{"compound": "Mg(NH3)2(MnH4)2", "space_group": "Pbcn", "method": "ML-r2SCAN+rVV10", "hole mass (along c) [m_e]": 6.1}
{"compound": "V8H7CoN3OMo2", "space_group": "No. 2", "method": "ML-r2SCAN+rVV10", "Debye temperature [K]": 641}
{"compound": "InAl3Sb4", "space_group": "No. 8", "method": "ML-r2SCAN meta-GGA", "universal anisotropy index": 0.34}
{"compound": "LaNd3Mg24O30", "space_group": "No. 2", "system": "at 300 K", "method": "ML-r2SCAN+U", "isochoric heat capacity [MJ/(m³ K)]": 2.99}